Estimates, from a fitted model

Columns: ML-estimated room-temperature resistivity [μΩ·cm]; ML-estimated coefficient of linear thermal expansion [10⁻⁶/K]; ML-estimated enthalpy of formation ΔH_f [eV/atom]; ML-estimated atomic volume [Å³/atom]
RhSn4: 48.6, 15, -0.30, 23
CaSiZn: 85, 15, -0.46, 21
Mn1.61Ge2.39: 173, 18, -0.11, 14.8
Ca3Rh4Bi13 (Pm-3n): 131, 16, -0.37, 26
PrFe3.2Ru0.8As12: 334, 11, -0.40, 17.1
TbZr6BiSb2: 144, 10, -0.76, 23
TiAs2: 128, 12, -0.71, 16.8
LiMn6Si6: 139, 12, -0.31, 12.4